{"compound": "Sr2NpO4", "space_group": "Pnma", "method": "ML-hybrid DFT (HSE06)", "birefringence": 0.07}
{"compound": "calcium peroxide", "space_group": "#64", "method": "ML-DFT (r2SCAN)", "birefringence": 0.13}
{"compound": "HfTiO4", "space_group": "P21212", "method": "ML-HSE06, of the electrons alone, at long wavelengths", "birefringence": 0.11}
{"compound": "ordered Ba₀.₅Sr₀.₅TeO₃", "space_group": "#8", "method": "ML-r2SCAN, of the electrons alone, at long wavelengths", "birefringence": 0.13}
{"compound": "MgPuF6", "space_group": "R-3", "method": "ML-hybrid DFT (HSE06)", "birefringence": 0.02}
{"compound": "PdNb2O6", "space_group": "Pmna", "method": "ML-hybrid DFT (HSE06)", "birefringence": 0.23}
{"compound": "LN", "space_group": "#38", "method": "ML-DFT (r2SCAN)", "birefringence": 0.18}
{"compound": "Na₄OCl₂", "space_group": "#139", "method": "ML-hybrid DFT (HSE06)", "birefringence": 0.00}
{"compound": "ordered AlSb₀.₈₇₅As₀.₁₂₅", "space_group": "#42", "method": "ML-r2SCAN and r2SCAN+rVV10", "birefringence": 0.01}
{"compound": "Mg₂HfS₄", "space_group": "#139", "method": "ML-hybrid DFT (HSE06)", "birefringence": 0.09}
{"compound": "NaBa₄Al₂B₈O₁₈Cl₃", "space_group": "#2", "method": "ML-r2SCAN0, of the electrons alone, at long wavelengths", "birefringence": 0.04}
{"compound": "Na₄SrSb₂", "space_group": "#166", "method": "ML-DFT (r2SCAN)", "birefringence": 0.06}
{"compound": "Sr6YGa(AlO3)6", "space_group": "R-3", "method": "ML-DFT (r2SCAN)", "birefringence": 0.01}
{"compound": "AuAlCr₄S₈", "space_group": "#216", "method": "ML-r2SCAN and HSE06", "birefringence": 0.00}
{"compound": "MgMnF4", "space_group": "I41/a", "method": "ML-hybrid DFT (HSE06)", "birefringence": 0.00}
{"compound": "K₄MgBr₆", "space_group": "#167", "method": "ML-r2SCAN and r2SCAN+rVV10", "birefringence": 0.01}